ML-DFT-r2SCAN gives SrTm2O4 (P42/m) (remark: without LO-TO splitting) a highest Γ-point phonon frequency of 617 cm⁻¹.

ML-DFT-r2SCAN predicts that LiO4RbW (No. 44) (remark: without LO-TO splitting) has a highest Γ-point phonon frequency of 947 cm⁻¹.

ML-DFT-r2SCAN predicts that Li2BePtO4 (C2) (remark: without LO-TO splitting) has a highest Γ-point phonon frequency of 735 cm⁻¹.

ML-DFT-r2SCAN predicts that K3LuO8P2 (No. 11) (remark: without LO-TO splitting) has a highest Γ-point phonon frequency of 1139 cm⁻¹.

ML-DFT-r2SCAN predicts that CuIn2PSe2 (I-4m2) (remark: without LO-TO splitting) has a highest Γ-point phonon frequency of 310 cm⁻¹.

ML-DFT-r2SCAN gives C8H5BrO3 (Cmmm) (remark: without LO-TO splitting) a highest Γ-point phonon frequency of 3218 cm⁻¹.

ML-r2SCAN+rVV10 predicts that Zn3TeS2 (Pbcn) (remark: without LO-TO splitting) has a highest Γ-point phonon frequency of 334 cm⁻¹.

ML-r2SCAN+U gives Mg3O8Ti4 (No. 71) (remark: without LO-TO splitting) a highest Γ-point phonon frequency of 619 cm⁻¹.

ML-DFT-HSE06 predicts that PtSr (No. 225) (remark: without LO-TO splitting) has a highest Γ-point phonon frequency of 106 cm⁻¹.

ML-DFT-r2SCAN gives La5Rh3Se2 (No. 65) (remark: without LO-TO splitting) a highest Γ-point phonon frequency of 170 cm⁻¹.

ML-r2SCAN+U gives Ca3Ge3K3Mn11O30 (No. 88) (remark: without LO-TO splitting) a highest Γ-point phonon frequency of 795 cm⁻¹.

ML-DFT-r2SCAN predicts that Be4OS3 (No. 215) (remark: without LO-TO splitting) has a highest Γ-point phonon frequency of 713 cm⁻¹.

ML-HSEsol predicts that K2LaNpTe4 (P2/m) (remark: without LO-TO splitting) has a highest Γ-point phonon frequency of 151 cm⁻¹.

ML-r2SCAN+rVV10 predicts that C31H16BF13N2 (No. 1) (remark: without LO-TO splitting) has a highest Γ-point phonon frequency of 3018 cm⁻¹.

ML-DFT-r2SCAN gives Sc3Ga5O12 (Fdd2) (remark: without LO-TO splitting) a highest Γ-point phonon frequency of 770 cm⁻¹.

ML-DFT-r2SCAN predicts that Na2Hf2O4N8·3H2O (No. 5) (remark: without LO-TO splitting) has a highest Γ-point phonon frequency of 3775 cm⁻¹.

ML-DFT-r2SCAN predicts that LuO24Y15 (No. 143) (remark: without LO-TO splitting) has a highest Γ-point phonon frequency of 606 cm⁻¹.

ML-DFT-r2SCAN predicts that AlOPSr (No. 186) (remark: without LO-TO splitting) has a highest Γ-point phonon frequency of 755 cm⁻¹.

ML-r2SCANh gives O32SnTi15 (No. 115) (remark: without LO-TO splitting) a highest Γ-point phonon frequency of 879 cm⁻¹.

ML-DFT-r2SCAN predicts that Ag4BaS4Si2SrTe4 (No. 2) (remark: without LO-TO splitting) has a highest Γ-point phonon frequency of 507 cm⁻¹.

ML-DFT-r2SCAN predicts that Cu3STaTe3 (No. 160) (remark: without LO-TO splitting) has a highest Γ-point phonon frequency of 383 cm⁻¹.

ML-r2SCAN+U predicts that FeGeWO6 (P42nm) (remark: without LO-TO splitting) has a highest Γ-point phonon frequency of 856 cm⁻¹.

ML-DFT-r2SCAN predicts that Na3O3Pr (No. 217) (remark: without LO-TO splitting) has a highest Γ-point phonon frequency of 482 cm⁻¹.

ML-DFT-r2SCAN gives BaCCuF2O3 (No. 176) (remark: without LO-TO splitting) a highest Γ-point phonon frequency of 1482 cm⁻¹.

ML-DFT-r2SCAN gives Nb4P2SbSn2Y4 (No. 122) (remark: without LO-TO splitting) a highest Γ-point phonon frequency of 333 cm⁻¹.

ML-r2SCAN+U predicts that CrB2Se4F (P-1) (remark: without LO-TO splitting) has a highest Γ-point phonon frequency of 967 cm⁻¹.

ML-r2SCAN+U predicts that FeMn4O10Zn (No. 62) (remark: without LO-TO splitting) has a highest Γ-point phonon frequency of 727 cm⁻¹.

ML-DFT-r2SCAN gives Cu6Mg4O12Si2Sr (No. 139) (remark: without LO-TO splitting) a highest Γ-point phonon frequency of 942 cm⁻¹.

ML-r2SCAN+U gives La3VO5(OK)3 (F-43m) (remark: without LO-TO splitting) a highest Γ-point phonon frequency of 683 cm⁻¹.

ML-DFT-r2SCAN predicts that H6IrLiMg (No. 216) (remark: without LO-TO splitting) has a highest Γ-point phonon frequency of 2147 cm⁻¹.

ML-DFT-r2SCAN predicts that Al2As2TeZn (No. 14) (remark: without LO-TO splitting) has a highest Γ-point phonon frequency of 374 cm⁻¹.

ML-DFT-r2SCAN predicts that GaLiO2 (No. 141) (remark: without LO-TO splitting) has a highest Γ-point phonon frequency of 589 cm⁻¹.